Estimated by a model fitted to DFT

At the estimated HSE level, a pair made of a substitutional magnesium impurity at the tin site and a substitutional magnesium impurity at the tin site in rutile tin dioxide (P4_2/mnm) (remark: shallow levels aren't counted) shows a transition level above valence band (-2/-3) of 2.18 eV. At the ML-HSE level, a pair made of a substitutional gallium impurity at the hafnium site and a substitutional silver impurity at the hafnium site in HfZrO4 (HZO) (Pc) (ordered arrangement of the alloy atoms) (remark: shallow levels aren't counted) shows a transition level above valence band (-2/-3) of 1.86 eV.